Calculated results with some random noise added

compound & case & method & remark & result \\
\hline
monoclinic HfO₂ & complex of an O self-interstitial and Sn incorporated on the Hf sublattice & approximate hybrid DFT (HSE06) & - & binding energy of the complex (energy cost of separating the pair) for Sn_{Hf}× + Oᵢ′′ → (Sn_{Hf}–Oᵢ)′′ 0.18 eV \\
monoclinic Ga₂O₃ & complex of Ti incorporated on the Ga sublattice and Be incorporated on the Ga sublattice & approximate hybrid DFT (HSE06) & the host may rearrange around Be_Ga–Ti_Ga(+2) & binding energy of the complex (energy cost of separating the pair) for Be_{Ga}• + Ti_{Ga}• → (Be_{Ga}–Ti_{Ga})•• -0.32 eV \\